# Properties predicted by machine learning for known or invented materials (not calculations)

We ran ML-HSE06 on a (111)-oriented monoclinic praseodymium zirconium oxide Pr2Zr2O7 surface (C2/m, monoclinic) (from the bulk band edges) (remark: 4f levels left out) and found that its EA is 1.19 eV.
When the (001) surface of K4B9P9 (P-1) (from the bulk band edges) is calculated with ML-r2SCAN, the EA is 1.10 eV.
When a (001)-oriented monoclinic barium selenide BaSe3 surface (P21/m, monoclinic) (from the bulk band edges) is calculated with ML-r2SCAN+rVV10, the EA is 4.45 eV.
We ran ML-HSE06 on a (101)-oriented tetragonal cesium palladium chloride Cs2PdCl4 surface (P4/ncc, tetragonal) (from the bulk band edges) and found that its EA is 3.57 eV.